Estimates, from a fitted model

compound | ML-estimated band gap energy [eV]
SrFAg0.19Bi1.81S3 | 1.4
Ca₃Er₂(PO₄)₄ | 7.3
Sr₂VOsO₆ | 0.25
BaAl₂B₂S₇ | 3.7
Eu₃NbH₁₆ | 2.3
Pb₀.₅Ba₀.₅Se | 1.5
Cmcm CsLa0.03Y0.97ZnSe3 | 2.5
Bi₂O₀.₀₃Se₂.₉₇ | 0.32